A fitted model's guesses for known or invented materials (not simulated directly)

* Cu2ZnSiS4 (space group Pnnm), Zn vacancy, in the growth that favours it most: ML-r2SCAN+rVV10 with HSE06 band edges (remark: further charges may be stable) charge-state 0 formation energy (EF at the VB maximum) 2.06 eV